Estimated by a model fitted to DFT

ZrHfO₄ (space group Pc), Al substitutional on Zr paired with a missing O atom, an ordered alloy by ML-HSE06 => binding energy Eb (positive if bound) for neutral pair from neutral constituents 3.53 eV
zircon (ZrSiO₄), Li substitutional on Si paired with a P substitutional on O by ML-predicted HSE06 => binding energy Eb (positive if bound) for Li_Si′ + P_O• ⇌ (Li_Si-P_O)× 5.14 eV